Crystal, Symmetry, Functional, Interband contribution to ε2 at 1 eV
orthorhombic PdPt3Sc2, "Pmc21, orthorhombic", ML-r²SCAN, 36.4
monoclinic Ba2Ti2Al, "C2/c, monoclinic", ML-r²SCAN, 27.8
Au2HfGa, P4/mmm, ML-r²SCAN, 28.9
tetragonal BaMg2NiZn, "P4/mmm, tetragonal", ML-r²SCAN, 11.7
hexagonal Ti3Pt2Sn3, "P-62m, hexagonal", ML-r²SCAN, 43.9
orthorhombic YPtGe2, "Cmcm, orthorhombic", ML-r²SCAN, 27.0
tetragonal Zr2HfGa, "P4/mmm, tetragonal", ML-r²SCAN, 48.5
monoclinic Si2Ni6Sn3GeAs12, "Cm, monoclinic", ML-r²SCAN, 23.7
tetragonal Y5RhIr4, "P4/mmm, tetragonal", ML-r²SCAN, 48.4
MoP5Pt27Se3, I4/mmm, ML-r²SCAN, 42.5
tetragonal ZnGaIn5, "P4/mmm, tetragonal", ML-r²SCAN, 66
Cu2Fe2Zn, Immm, ML-r²SCAN, 24.8